# Estimates from a network trained on simulations (not simulated directly)

## monoclinic Co5Si10Po2Ir3O30 in P2_1
ML-r²SCAN+U results
mass density: 5.41 g/cc

## cubic nickel iodine boracite (Ni3B7O13I)
ML-r²SCAN+U results
mass density: 4.40 g/cc

## triclinic Ba3WS5 in P-1
ML-r²SCAN+rVV10 results
mass density: 4.93 g/cc

## rhombohedral Gd25Mo3O48 in R-3
ML-r2SCAN results
mass density: 7.66 g/cc

## orthorhombic barium selenate in Imm2
ML-r2SCAN results
mass density: 4.35 g/cc

## hexagonal ZrMnB in P-62m
ML-r2SCAN results
mass density: 6.72 g/cc

## triclinic Mn15Ge8O32 in P1
ML-r²SCAN+U results
mass density: 4.85 g/cc

## rhombohedral Ba6ScCr(BO3)6 in R-3
ML-HSE06 results
mass density: 4.93 g/cc